Estimated by a model fitted to DFT

compound; theory; remark; result
film of Pd(111) on TaN-terminated TaN(11−21) (ε-TaN type); ML-r²SCAN+rVV10; this method has passed no lab check, and failed one on pairs that react; interfacial cleavage energy 3.83 J/m^2
Pnma Ni2Ge(100) on F-43m BN(100); ML-r²SCAN+rVV10; this method failed a lab check: work of separation; work of separation (WoS) 2.99 J/m^2
NbIr3(100) (Pm-3m)/GaAs(100) (F-43m); ML-r²SCAN+rVV10; this method failed a lab check: work of separation; work of separation (WoS) 3.84 J/m^2
TaSb2(10-1) (C2/m)/InI(010) (Cmcm); ML-r²SCAN+rVV10; this method failed a lab check: work of separation; work of separation (WoS) 0.46 J/m^2
VB(010) (Cmcm)/Mo(110) (Im-3m); ML-r²SCAN+rVV10; -; work of separation (WoS) 6.05 J/m^2
VB2(10-12) (P6/mmm)/SiC2N4(100) (Pn-3m); ML-r²SCAN+rVV10; this method failed a lab check: work of separation; work of separation (WoS) 1.56 J/m^2
V(110) (Im-3m)/Mo5Si3(110) (I4/mcm); ML-r²SCAN+rVV10; -; work of separation (WoS) 5.04 J/m^2
SrO(100) (Fm-3m)/CuCl(100) (F-43m); ML-r²SCAN+rVV10; -; work of separation (WoS) 0.95 J/m^2
CuAl(001) (C2/m)/Ba2CaWO6(110) (I4/m); ML-r²SCAN+rVV10; this method failed a lab check: work of separation; work of separation (WoS) 1.56 J/m^2
YAlO3(100) (Pnma)/HfO2(100) (P4_2/nmc); ML-r²SCAN+rVV10; -; work of separation (WoS) 2.39 J/m^2
BaTiO3(110) (P4mm)/Bi2MgO6(110) (P4_2/mnm); ML-r²SCAN+rVV10; -; work of separation (WoS) 1.71 J/m^2
YSi2(001) (I4_1/amd)/PrHg(111) (Pm-3m); ML-r²SCAN+rVV10; -; work of separation (WoS) 2.01 J/m^2
Pna21 BeSiN2(100) on Pnma TlAgTe(101); ML-r²SCAN+rVV10; -; work of separation (WoS) 1.04 J/m^2
MoSi2(110) (I4/mmm)/LaSn3(111) (Pm-3m); ML-r²SCAN+rVV10; -; work of separation (WoS) 1.96 J/m^2
CuSe2(010) (Pnnm)/Al6Ge5(10-11) (R-3c); ML-r²SCAN+rVV10; this method failed a lab check: work of separation; work of separation (WoS) 1.38 J/m^2
Cu2CdSiTe4(001) (I-42m)/CdS(100) (F-43m); ML-r²SCAN+rVV10; -; work of separation (WoS) 1.18 J/m^2
Pm-3m Ti3InN(100) on P21/c TaON(111); ML-r²SCAN+rVV10; this method failed a lab check: work of separation; work of separation (WoS) 3.01 J/m^2
PdTe(0001) (P6_3/mmc)/RuAl(100) (Pm-3m); ML-r²SCAN+rVV10; -; work of separation (WoS) 3.57 J/m^2
Fd-3m NdMg2(111) on P63/mmc Na3Sb(10-10); ML-r²SCAN+rVV10; this method failed a lab check: work of separation; work of separation (WoS) 0.74 J/m^2
MoP2(010) (Cmc2_1)/SiO2(001) (P4_12_12); ML-r²SCAN+rVV10; this method failed a lab check: work of separation; work of separation (WoS) 1.84 J/m^2
Pt6Si5(001) (P2_1/m)/Ti2C(111) (Fd-3m); ML-r²SCAN+rVV10; -; work of separation (WoS) 4.9 J/m^2
ZrO2(001) (P4_2/nmc)/AgLaOS(001) (P4/nmm); ML-r²SCAN+rVV10; -; work of separation (WoS) 0.73 J/m^2
P4/nmm Ta2Se(001) on P63/mmc Lu(10-11); ML-r²SCAN+rVV10; -; work of separation (WoS) 1.84 J/m^2
YbSi2(10-11) (P6/mmm)/Ba2Nb5O9(001) (P4/mmm); ML-r²SCAN+rVV10; -; work of separation (WoS) 1.08 J/m^2
film of Zn(0001) on B-type pentoxide-type Nb2O5(110); ML-r²SCAN+rVV10; this method failed a lab check: a work of adhesion's change between two substrates; interfacial cleavage energy 0.68 J/m^2
I4/m Nb5Se4(110) on P42/mnm RuO2(101); ML-r²SCAN+rVV10; -; work of separation (WoS) 2.08 J/m^2
film of Sc(0001) on fluorite-type NiSi2(110); ML-r²SCAN+rVV10; this method has passed no lab check, and failed one on pairs that react; interfacial cleavage energy 3.78 J/m^2
Pb(111) on NbSi2(0001) (C40 structure); ML-r²SCAN+rVV10; this method has passed no lab check, and failed one on pairs that react; interfacial cleavage energy 1.6 J/m^2
P41212 Ti5Si4(001) on P4/mmm NbRu(101); ML-r²SCAN+rVV10; -; work of separation (WoS) 4.28 J/m^2
film of Hf(0001) on Si-terminated 312 MAX-type Ti3SiC2(0001); ML-r²SCAN+rVV10; this method has passed no lab check, and failed one on pairs that react; interfacial cleavage energy 4.42 J/m^2
AlSb(110) (F-43m)/CuGaSe2(110) (I-42d); ML-r²SCAN+rVV10; -; work of separation (WoS) 0.62 J/m^2
SrMg(110) (Pm-3m)/Ba3Nb2O8(0001) (R-3m); ML-r²SCAN+rVV10; this method failed a lab check: work of separation; work of separation (WoS) 0.61 J/m^2